Machine-learning estimates, not calculations

crystal, space group, case, functional, remark, result
HfSiO4, I41/amd, pair made of Mn incorporated on the Si sublattice and Sc incorporated on the Si sublattice, surrogate HSE06 hybrid DFT, -, binding energy of the complex for neutral defects (> 0 is attractive) 1.57 eV
hexagonal La2O3, P-3m1, C on O's site next to interstitial La, surrogate HSE06 hybrid DFT, shallow levels aren't counted, trap level E_t − E_v (+7/+5) 2.38 eV
ZnS, F-43m, "Pt migration by the interstitial mechanism, zinc-blende, charge 0", ML-estimated HSE06 hybrid DFT, -, migration barrier 0.81 eV
ordered Hf0.5Zr0.5O2, Pc, "pair made of B incorporated on the Hf sublattice and Ge incorporated on the Zr sublattice, chemically ordered alloy", ML-estimated HSE06 hybrid DFT, shallow levels aren't counted, trap level E_t − E_v (−3/−4) 5.51 eV
hexagonal GaN, -, pair made of Cd incorporated on the Ga sublattice and the Cl interstitial, estimated HSE06 hybrid DFT, -, binding energy of the complex for (Cd_{Ga}–Cl_{i})^+1 from Cd_{Ga}^0 + Cl_{i}^+1 (> 0 is attractive) 0.48 eV
monoclinic HfO2, P21/c, Nb on Hf's site next to interstitial Fe, surrogate HSE06 hybrid DFT, -, binding energy of the complex for neutral defects (> 0 is attractive) 0.33 eV
4H-SiC, P63mc, Pt on C's site next to interstitial Be, ML-estimated HSE06 hybrid DFT, -, binding energy of the complex for (Pt_{C}–Be_{i})^0 from Pt_{C}^0 + Be_{i}^0 (> 0 is attractive) 2.15 eV
diamond-cubic Ge, Fd-3m, pair made of a vacancy and the C interstitial, ML-predicted HSE06 hybrid DFT, -, binding energy of the complex for (Vac_{Ge}–C_{i})^0 from Vac_{Ge}^-1 + C_{i}^+1 (> 0 is attractive) 2.72 eV
β-Si3N4, -, pair made of Ca incorporated on the Si sublattice and Na incorporated on the Si sublattice, ML-HSE06 hybrid DFT, shallow levels aren't counted, trap level E_t − E_v (−1/−2) 2.33 eV
cubic In2O3, -, pair made of Be incorporated on the In sublattice and an O self-interstitial, ML-HSE06 hybrid DFT, shallow levels aren't counted, trap level E_t − E_v (+2/+1) 0.49 eV
ZnO, P63mc, "migration of the Ti interstitial, wurtzite, net charge +4", surrogate r2SCAN meta-GGA, -, migration barrier 1.39 eV
zinc-blende InP, F-43m, Sc on In's site next to interstitial H, estimated HSE06 hybrid DFT, -, binding energy of the complex for (Sc_{In}–H_{i})^-1 from Sc_{In}^0 + H_{i}^-1 (> 0 is attractive) 0.25 eV